Surrogate-model predictions

1. GaSb in F-43m, Nb migration by the interstitial mechanism, zinc-blende, charge +1: ML-estimated HSE06 migration barrier 1.3 eV
2. anatase TiO₂, Ni interstitial migration, 1+ charge state: estimated HSE06 migration barrier 0.63 eV
3. zircon-type ZrSiO₄, Sn interstitial migration, 2+ charge state: ML-HSE06 migration barrier 0.8 eV
4. rocksalt ZrN, diffusion of Zr-site Sn via Zr vacancies: estimated r2SCAN migration barrier 3.53 eV
5. CdTe in F-43m, W migration by the interstitial mechanism, zinc-blende, charge +2: ML-predicted HSE06 migration barrier 1.08 eV
6. hexagonal La₂O₃, Bi interstitial migration, 1- charge state: ML-HSE06 migration barrier 0.75 eV
7. diamond-cubic C, Zn interstitial migration, neutral charge state: surrogate r2SCAN migration barrier 2.64 eV
8. Si in Fd-3m, Ru migration by the vacancy mechanism, diamond-cubic, on Si's site, paired with a vacancy of Si, charge 0: surrogate r2SCAN migration barrier 1.78 eV
9. zincblende BN, Ge interstitial migration, 2+ charge state: estimated r2SCAN migration barrier 2.8 eV
10. tetragonal ZrO₂, Co interstitial migration, 1+ charge state: ML-HSE06 migration barrier 2.03 eV
11. β-Ga₂O₃, H interstitial migration, 1- charge state: estimated HSE06 migration barrier 0.96 eV
12. cuprite Cu₂O, Ti interstitial migration, 4+ charge state: ML-r2SCAN migration barrier 0.87 eV
13. BAs in F-43m, Zr migration by the interstitial mechanism, zinc-blende, charge 0: ML-estimated r2SCAN migration barrier 2.67 eV
14. β-Si₃N₄, Pd interstitial migration, 2+ charge state: ML-r2SCAN migration barrier 0.39 eV
15. rocksalt MgO, Pt interstitial migration, 2+ charge state: ML-HSE06 migration barrier 1.31 eV
16. fluorite-type CoSi₂, diffusion of Si-site Fe via Si vacancies: ML-r2SCAN migration barrier 1.81 eV
17. zincblende ZnTe, C interstitial migration, 2- charge state: ML-r2SCAN migration barrier 0.83 eV
18. rhombohedral YOF, diffusion of Y-site Cd via Y vacancies, 4- charge state: ML-r2SCAN migration barrier 2.8 eV
19. SiC in P63mc, N migration by the interstitial mechanism, 4H, charge -3: estimated r2SCAN migration barrier 2.49 eV
20. InGaAs2 in P-4m2, W migration by the interstitial mechanism, ordered zinc-blende, charge +1: ML-estimated r2SCAN migration barrier 0.81 eV
21. ordered ferroelectric Hf₀.₅Zr₀.₅O₂, Cr interstitial migration, 4+ charge state: ML-predicted r2SCAN migration barrier 2.29 eV
22. SiGe in F-43m, vanadium migration by the interstitial mechanism, ordered zinc-blende, charge 0: estimated HSE06 migration barrier 1.46 eV
23. wurtzite AlN, Re interstitial migration, 1+ charge state: estimated r2SCAN migration barrier 2.19 eV
24. α-quartz GeO₂, N interstitial migration, 1+ charge state: surrogate r2SCAN migration barrier 1.45 eV
25. orthorhombic YF₃, Sn interstitial migration, 4+ charge state: ML-estimated HSE06 migration barrier 2.14 eV
26. Sc2O3 in Ia-3, Mo migration by the vacancy mechanism, bixbyite, on Sc's site, paired with a vacancy of Sc, charge 0: estimated HSE06 migration barrier 3.31 eV
27. LiTaO3 in R3c, Mn migration by the interstitial mechanism, rhombohedral, charge +3: ML-r2SCAN migration barrier 1.76 eV
28. orthorhombic NiSi, diffusion of Si-site Y via Si vacancies: estimated r2SCAN migration barrier 2.15 eV
29. bcc Nb, diffusion of Nb-site Au via Nb vacancies: surrogate r2SCAN migration barrier 1.24 eV
30. rocksalt TiC, diffusion of Ti-site W via Ti vacancies: surrogate r2SCAN migration barrier 5.57 eV
31. SrTiO3 in I4/mcm, F migration by the vacancy mechanism, tetragonal, on O's site, paired with a vacancy of O, charge +1: ML-predicted r2SCAN migration barrier 1.73 eV
32. wurtzite ZnO, S interstitial migration, 4+ charge state: ML-HSE06 migration barrier 1.68 eV